Machine-learning estimates:

ScPd/GaN(0001) by ML-r2SCAN with HSE06 band edges (remark: this method failed a lab check) -> Ec − EF at the interface 0.91 eV
V3Ir/ZnO(10-10) by ML-r2SCAN with HSE06 band edges (remark: this method failed a lab check) -> Ec − EF at the interface -0.14 eV
Ti4P3 on GaN(10-10) by ML-r2SCAN with HSE06 band edges (remark: this method failed a lab check) -> Ec − EF at the interface 0.76 eV
NbSn2/AlN(000-1) by ML-r2SCAN with HSE06 band edges (remark: this method failed a lab check) -> Ec − EF at the interface 2.80 eV
W2B/diamond(111) by ML-r2SCAN with HSE06 band edges (remark: this method failed a lab check) -> Ec − EF at the interface 4.27 eV
PtCoO2 on BP(001) by ML-r2SCAN with HSE06 band edges (remark: this method failed a lab check) -> Ec − EF at the interface 1.06 eV
NbNi3/diamond(110) by ML-r2SCAN with HSE06 band edges (remark: this method failed a lab check) -> Ec − EF at the interface 4.38 eV
NbB2/c-BN(110) by ML-r2SCAN with HSE06 band edges (remark: this method failed a lab check) -> Ec − EF at the interface 2.99 eV
Hf4CuSi4/AlSb(001) by ML-r2SCAN with HSE06 band edges (remark: this method failed a lab check) -> Ec − EF at the interface 0.94 eV
Nb3Os/InAlP2(001) by ML-r2SCAN with HSE06 band edges (remark: this method failed a lab check) -> Ec − EF at the interface 0.99 eV
LaPd5/GaN(10-10) by ML-r2SCAN with HSE06 band edges (remark: this method failed a lab check) -> Ec − EF at the interface 1.31 eV
TiSb/3C-SiC(110) by ML-r2SCAN with HSE06 band edges (remark: this method failed a lab check) -> Ec − EF at the interface 0.32 eV
TaRh3/Ge(111) by ML-r2SCAN with HSE06 band edges (remark: this method failed a lab check) -> Ec − EF at the interface 0.65 eV
NbRh/CdSe(0001) by ML-r2SCAN with HSE06 band edges (remark: this method failed a lab check) -> Ec − EF at the interface -0.34 eV
VNi3/AlP(110) by ML-r2SCAN with HSE06 band edges (remark: this method failed a lab check) -> Ec − EF at the interface 0.73 eV
LaIr2/GaAs(110) by ML-r2SCAN with HSE06 band edges (remark: this method failed a lab check) -> Ec − EF at the interface 0.56 eV
MoPt2Si3/β-Ga2O3(100) by ML-r2SCAN with HSE06 band edges (remark: this method failed a lab check) -> Ec − EF at the interface 0.40 eV
ZrB12/Si(110) by ML-r2SCAN with HSE06 band edges (remark: this method failed a lab check) -> Ec − EF at the interface 0.43 eV
NbTe2/3C-SiC(110) by ML-r2SCAN with HSE06 band edges (remark: this method failed a lab check) -> Ec − EF at the interface 0.27 eV
CuS2 on 3C-SiC(110) by ML-r2SCAN with HSE06 band edges (remark: this method failed a lab check) -> Ec − EF at the interface 0.07 eV
ErPt3/BP(001) by ML-r2SCAN with HSE06 band edges (remark: this method failed a lab check; 4f levels left out) -> Ec − EF at the interface 1.20 eV
ZrCu5/GaAs(100) by ML-r2SCAN with HSE06 band edges (remark: this method failed a lab check) -> Ec − EF at the interface 0.47 eV
ZrCu5 on diamond(111) by ML-r2SCAN with HSE06 band edges (remark: this method failed a lab check) -> Ec − EF at the interface 4.11 eV
Ir2P/c-BN(110) by ML-r2SCAN with HSE06 band edges (remark: this method failed a lab check) -> Ec − EF at the interface 3.15 eV
Ti2Ga3/GaAs(100) by ML-r2SCAN with HSE06 band edges (remark: this method failed a lab check) -> Ec − EF at the interface 0.55 eV
YZn12/c-BN(110) by ML-r2SCAN with HSE06 band edges (remark: this method failed a lab check) -> Ec − EF at the interface 2.35 eV
BaGe6/BP(110) by ML-r2SCAN with HSE06 band edges (remark: this method failed a lab check) -> Ec − EF at the interface 1.39 eV
MgCu2/GaAs(100) by ML-r2SCAN with HSE06 band edges (remark: this method failed a lab check) -> Ec − EF at the interface 0.48 eV
Pd5B2 on InAs(001) by ML-r2SCAN with HSE06 band edges (remark: this method failed a lab check) -> Ec − EF at the interface -0.31 eV
TaCr2/SiGe(110) by ML-r2SCAN with HSE06 band edges (remark: this method failed a lab check) -> Ec − EF at the interface 0.63 eV
TiPt3/N-terminated diamond(110) by ML-r2SCAN with HSE06 band edges (remark: this method failed a lab check) -> Ec − EF at the interface 2.63 eV
ScNi/O-terminated diamond(100) by ML-r2SCAN with HSE06 band edges (remark: this method failed a lab check) -> Ec − EF at the interface 3.59 eV